Estimates for ideal, clean interfaces

crystal & theory & remark & separation work [J m-2] \\
\hline
TiAl(101) grown on ZrB₂(0001) & ML-estimated r²SCAN+rVV10 & - & 5.38 \\
TiRu(100) grown on SiC₂N₄(100) & ML-estimated r²SCAN+rVV10 & this method failed a lab check: work of separation & 2.54 \\